Learned estimates of DFT results for materials that may not exist.

We ran ML-r2SCAN+rVV10 on non-crystalline Si₃₉C₄₁N₁₃O₇ (density 2.469 g/cm³) (remark: a learned potential made the glass) and found that its formation energy relative to the pure elements is -0.2 eV per atom.
We ran ML-r2SCAN on a-Co₈₃Si₁₃P₄ (remark: a learned potential made the glass) and found that its formation energy relative to the pure elements is 0.0 eV per atom.
We ran ML-r2SCAN+rVV10 on non-crystalline (MgO)₀.₃₆₁(SnO₂)₀.₃₄₈(In₂O₃)₀.₁₆₈(Ga₂O₃)₀.₁₂₃ (remark: a learned potential made the glass) and found that its formation energy relative to the pure elements is -2.1 eV per atom.
We ran ML-r2SCAN+rVV10 on non-crystalline Ga₁₂Ge₂₅Si₂₀Te₄₃ (remark: a learned potential made the glass) and found that its formation energy relative to the pure elements is 0.0 eV per atom.